# Estimates from a network trained on simulations for real and hypothetical materials (not first-principles results)

When SrMgZnBi2 (Cmc21) (at a temperature of 300 K) is calculated with ML-r2SCAN+rVV10, the tunnelling percent of conductivity is 6.3. When the (10-11) surface of BaPtTe (P63/mmc) is calculated with ML-r2SCAN+rVV10, the tensile surface stress averaged over directions is 0.21 N/m. We ran ML-DFT-r2SCAN on NbRh2 (Cmmm) and found that its resistivity times mean free path along worst axis is 18.4 ×10⁻¹⁶ Ω m². We ran ML-DFT-r2SCAN on ThTa26C27 (P21/c) and found that its elastic constant (C11) is 599 GPa.